Estimates, from a fitted model

# ML-estimated lattice thermal conductivity [W/mK]; ML-estimated formation enthalpy [eV/at.]; ML-estimated incompressibility [GPa]; ML-estimated volume per atom V₀ [Å³]
Ni-Pb-Ru compound NiPbRu2 (space group No. 225) = 4.68, 0.19, 187, 14.80
Eu-Ru-Bi compound EuRu2Bi2 = 2.42, -0.27, 59, 23.1
BeSb2Sn = 9.8, -0.01, 55, 27.3
YbNi4Sb2 = 3.06, -0.52, 130, 15.65
TiSO = 4.44, -2.3, 90, 14.86
Ca5Ga2Sb6 = 1.20, -0.9, 43.9, 28.9
P2NbTe8 = 1.07, -0.13, 20.2, 31.5
BaCr0.9Ti0.1S2 = 1.32, -1.6, 51, 24.2
Nb-Al-Cu compound NbAlCu2 = 5.9, -0.22, 146, 14.05
Na1.94Li0.06PdS2 (sodium lithium palladium sulfide) = 1.91, -1.0, 40.2, 20.0
Ba-In-Sn compound Ba5In2Sn6 = 0.89, -0.67, 33.8, 35.8
Ag2ZnGeTe4 = 0.85, -0.21, 42.5, 29.6
Cu5C6N6 = 3.92, 0.40, 22.3, 15.78
Nd-Ni-Co-Bi compound NdNi0.2952Co0.4248Bi2.14 = 1.16, -0.59, 70, 26.0
ZnCu1.9Ag0.1GeTe4 = 2.97, -0.25, 53, 26.8
CeVAs3 (cerium vanadium arsenide) = 4.05, -0.9, 98, 19.81